Q: What does ML-r2SCAN give for rhombohedral FeSnTe$_{4}$Pd$_{6}$PtAu$_{5}$ in R3m?
A: The ω$_{p}$ is 3.29 eV.

Q: What does ML-r2SCAN give for Cr2Ga3PdPt12Au6 in Pnma?
A: The ω$_{p}$ is 3.12 eV.

Task: estimate the ML-r2SCAN result for orthorhombic Zr$_{3}$As in Cmcm.
Answer: ω$_{p}$ 2.52 eV

Q: What does ML-r2SCAN give for Sc3Ge3Pd2Rh4 in Amm2?
A: The ω$_{p}$ is 3.49 eV.

Q: What does ML-r2SCAN give for orthorhombic Co$_{3}$CuAu$_{4}$ in Pmmm?
A: The ω$_{p}$ is 5.35 eV.

Task: estimate the ML-r2SCAN result for orthorhombic La$_{4}$RhAu$_{3}$ in Pmm2.
Answer: ω$_{p}$ 3.85 eV

Task: estimate the ML-r2SCAN result for cubic ordered Hf$_{0.5}$Ti$_{0.5}$Nb in F$\bar{4}$3m.
Answer: ω$_{p}$ 5.77 eV

Task: estimate the ML-r2SCAN result for hexagonal Zr$_{6}$GaTe$_{2}$ in P$\bar{6}$2m.
Answer: ω$_{p}$ 2.05 eV